Output of a DFT surrogate for real and hypothetical materials (not first-principles results).

When HfWO4 (space group Pbcn) is calculated with ML-r2SCAN+U shifted to the HSE06 gap, the long-wavelength birefringence is 0.152. When C₉H₁₀ClFO₂S (space group P-1, #2) is calculated with ML-r2SCAN+rVV10 shifted to the HSE06 gap, the long-wavelength birefringence is 0.223. When Sr₂OS (space group Pmn2₁, #31) is calculated with ML-r2SCAN+rVV10 shifted to the HSE06 gap, the long-wavelength birefringence is 0.0219. When In2AlNpCl6 (space group R3) is calculated with ML-r2SCAN+rVV10 shifted to the HSE06 gap, the long-wavelength birefringence is 0.0238. When FrAtCl₂ (space group R-3m, #166) is calculated with ML-r2SCAN shifted to the HSE06 gap + spin-orbit coupling, the long-wavelength birefringence is 0.55. When LiLuMo₂O₈ (lithium lutetium molybdenum oxide) (space group I-4, #82) is calculated with ML-r2SCAN shifted to the HSE06 gap, the long-wavelength birefringence is 0.088. When Tl₂SiTe₂P₂O₁₂ (space group C2, #5) is calculated with ML-r2SCAN shifted to the HSE06 gap, the long-wavelength birefringence is 0.081. We ran ML-r2SCAN shifted to the HSE06 gap on Na6Mg6BS16 (space group P21) and found that its long-wavelength birefringence is 0.129. We ran ML-r2SCAN shifted to the HSE06 gap on SnB₄S₇ (space group Pmn2₁, #31) and found that its long-wavelength birefringence is 0.074. We ran ML-r2SCAN+rVV10 shifted to the HSE06 gap on Tl₆OBr₂I₂ (space group C2/m, #12) and found that its long-wavelength birefringence is 0.135. When Rb₂PbS₂ (rubidium lead sulfide) (space group P2₁/c, #14) is calculated with ML-r2SCAN+rVV10 shifted to the HSE06 gap, the long-wavelength birefringence is 0.104. When BaTiF₆ (barium titanium fluoride) (space group R-3, #148) is calculated with ML-r2SCAN shifted to the HSE06 gap, the long-wavelength birefringence is 0.0248. When C₂₇H₂₈KI₂PTi (space group P1, #1) is calculated with ML-r2SCAN+rVV10 shifted to the HSE06 gap, the long-wavelength birefringence is 0.083. We ran ML-r2SCAN+rVV10 shifted to the HSE06 gap on Ca₃SnTe₄ (calcium tin telluride) (space group Cmmm, #65) and found that its long-wavelength birefringence is 0.0229. When Zr₂OsPdSb₂ (zirconium osmium palladium antimonide) (space group I-42d, #122) is calculated with ML-r2SCAN shifted to the HSE06 gap, the long-wavelength birefringence is 0.0085. When CsSr₄W₂N₇ (cesium strontium tungsten nitride) (space group P2/c, #13) is calculated with ML-r2SCAN shifted to the HSE06 gap, the long-wavelength birefringence is 0.056. When K₂NaGaP₂ (potassium sodium gallium phosphide) (space group Ibam, #72) is calculated with ML-r2SCAN+rVV10 shifted to the HSE06 gap, the long-wavelength birefringence is 0.150. When EuY₃(VO₄)₄ (space group Cm, #8) is calculated with ML-r2SCAN shifted to the HSE06 gap, the long-wavelength birefringence is 0.097. When Ti3V2Sb(PS4)6 (space group R3) is calculated with ML-r2SCAN+U shifted to the HSE06 gap, the long-wavelength birefringence is 0.253. We ran ML-r2SCAN+rVV10 shifted to the HSE06 gap on K₄Y₃BiS₈ (potassium yttrium bismuth sulfide) (space group R-3m, #166) and found that its long-wavelength birefringence is 0.149. We ran ML-r2SCAN+rVV10 shifted to the HSE06 gap on RbCs₂F₂Cl (space group P-31m, #162) and found that its long-wavelength birefringence is 0.0059. We ran ML-r2SCAN+rVV10 shifted to the HSE06 gap on C6H12GeF8O8 (space group P-1) and found that its long-wavelength birefringence is 0.046. When Cu₂SO₂F₂ (space group P2/c, #13) is calculated with ML-r2SCAN+rVV10 shifted to the HSE06 gap, the long-wavelength birefringence is 0.31. When MnPoBiO₆ (space group P-31c, #163) is calculated with ML-r2SCAN+U shifted to the HSE06 gap, the long-wavelength birefringence is 0.180. We ran ML-r2SCAN+U shifted to the HSE06 gap on Ba₃VO₅ (barium vanadium oxide) (space group P4/ncc, #130) and found that its long-wavelength birefringence is 0.0212. We ran ML-r2SCAN shifted to the HSE06 gap on HoTeF (space group Pnma, #62) and found that its long-wavelength birefringence is 0.256. When C15H13TbO7Mo (space group P-1) is calculated with ML-r2SCAN+rVV10 shifted to the HSE06 gap, the long-wavelength birefringence is 0.171. When LiBaInS₃ (lithium barium indium sulfide) (space group Cmcm, #63) is calculated with ML-r2SCAN+rVV10 shifted to the HSE06 gap, the long-wavelength birefringence is 0.060. We ran ML-r2SCAN+U shifted to the HSE06 gap on Zr₃V₃H₂O₁₂ (space group P1, #1) and found that its long-wavelength birefringence is 0.119. We ran ML-r2SCAN+rVV10 shifted to the HSE06 gap on Sb₄At₉I₃O₄ (space group Pbam, #55) and found that its long-wavelength birefringence is 0.31. When Sr2AcCeO4F2 (space group P212121) is calculated with ML-r2SCAN+U shifted to the HSE06 gap, the long-wavelength birefringence is 0.0182. When Y₂Ge₃O₉ (space group P6₃/m, #176) is calculated with ML-r2SCAN shifted to the HSE06 gap, the long-wavelength birefringence is 0.0191.